Machine-learning estimates, not calculations

Formula	Symmetry	System	Theory	Remark	Result
beta-gallium sesquioxide	C2/m	missing gallium atom adjacent to lithium at an interstitial site (v_Ga–Li_i)	ML-HSE06 hybrid DFT	shallow levels aren't counted	(0/1-) CTL above the VBM 1.33 eV
rutile TiO2	P42/mnm	In on Ti's site next to Mn on Ti's site	ML-HSE06 hybrid DFT	shallow levels aren't counted	(2+/1+) CTL above the VBM 0.27 eV
diamond cubic elemental silicon	-	silver at a substitutional site adjacent to titanium at a substitutional site (AgSi–TiSi)	ML-estimated HSE06 hybrid DFT	shallow levels aren't counted	(1+/0) CTL above the VBM 0.18 eV
monoclinic HfO2	P21/c	Al on Hf's site next to P on Hf's site	ML-estimated HSE06 hybrid DFT	shallow levels aren't counted	(0/2-) CTL above the VBM 4.3 eV
wurtzite gallium mononitride	P6_3mc	silver replacing gallium adjacent to beryllium replacing gallium (AgGa–BeGa)	ML-HSE06 hybrid DFT	shallow levels aren't counted	(1+/0) CTL above the VBM 0.2 eV
4H-SiC	P63mc	Pt on Si's site next to a vacancy of C	ML-HSE06 hybrid DFT	shallow levels aren't counted	(0/1-) CTL above the VBM 1.89 eV